Machine-learning estimates, not calculations

Compound; Symmetry; Case; Method; Result
α-quartz silica; -; Li dopant on a Si site next to Na at an interstitial site; ML-predicted HSE06 hybrid DFT; E_bind (positive = bound) for (Li_Si-Na_i)′′ formed from Li_Si′′′ + Na_i^{•} 3.53 eV
monoclinic hafnia; P21/c; Be dopant on a Hf site next to a Ca dopant on a Hf site; ML-estimated HSE06 hybrid DFT; E_bind (positive = bound) for (Be_Hf-Ca_Hf)′′ formed from Be_Hf^{×} + Ca_Hf′′ 1.37 eV